Surrogate-model predictions

{"compound": "monoclinic hafnia", "space_group": "#14", "system": "P_Hf–S_O pair", "method": "estimated hybrid DFT (HSE06)", "binding energy of the complex (P_Hf^1- + S_O^0 ⇌ (P_Hf-S_O)^1-, energy released on pairing) [eV]": 1.41}
{"compound": "baddeleyite (zirconium dioxide)", "system": "Cl_O–P_Zr pair", "method": "ML-estimated hybrid DFT (HSE06)", "binding energy of the complex (neutral pair from neutral constituents, energy released on pairing) [eV]": 2.26}